However they are worded, all statements below give machine-learned estimates of the named method's results, not calculations or measurements. Some random noise has been added.

Estimated binding energy (energy released when two neutral defects form a neutral pair) for the centre in SiGe, ordered as zinc blende (the real alloy is random) resulting from the capture of an interstitial Zr atom by the V_Ge defect (ML-predicted HSE06): about 2.4 eV.
Using ML-predicted HSE06, we find that the defect-pair binding energy (all species neutral, positive for attraction) for one vanadium atom in place of a host Si atom and an interstitial H atom side by side in silicon is 1.6 eV.
In ML-predicted HSE06, the pair binding strength (energy by which the neutral pair lies below its separate neutral constituents) associated with one Pt atom in place of a host Si atom and Ni substituting for Si in adjacent positions in the Si (Fd-3m) lattice is 0.7 eV.
Our ML-predicted HSE06 estimate of the sequential binding energy (energy with which the preformed neutral cluster holds one further neutral interstitial) for an interstitial Co atom held at a monovacancy with one Sn substituted in its first shell in germanium is 3.0 eV.
Using ML-predicted HSE06, we find that the neutral binding energy (referenced to the two isolated neutral defects, positive if pairing is favoured) for the 1NN complex of the Al interstitial with interstitial Li in Si (Fd-3m) is 1.1 eV.
With exchange and correlation described by ML-predicted HSE06, the full dissociation energy (cost of separating the cluster into a vacancy and individual dopants, all neutral) for the ZnGa2V cluster in silicon is 5.2 eV.
